Surrogate-model predictions

compound  space group  system  functional  result
4H-SiC  P63mc  Ba_Si-H_i pair  ML-predicted HSE06  equilibrium binding energy at the valence band's top 0.95 eV
HfO2  Pca21  Y interstitial in the +1 charge state, polar orthorhombic  ML-r2SCAN  energy barrier for diffusion (excluding formation) 2.19 eV
c-Si  -  S on the Si site beside a F atom occupying a Si site  surrogate HSE06  pair binding energy at total charge +2 2.43 eV
Pt  -  La(Pt) diffusing via V(Pt), fcc  ML-r2SCAN  diffusion barrier 2.02 eV